Learned estimates of DFT results for real and hypothetical materials.

Formula, Method, Remark, Unrelaxed work of separation [J/m²]
film of Lu₃Sc on a-HfO₂, ML-r2SCAN meta-GGA, a learned potential made the glass, 4.35